Predictions of a model fitted to DFT for real and hypothetical materials.

Formula & Symmetry & Case & Functional & Remark & ε(0/+1) − Ev [eV] \\
\hline
SnCu4P10 & R3m & Fe_Cu & ML-HSE06 & further charges may be stable & 0.68 \\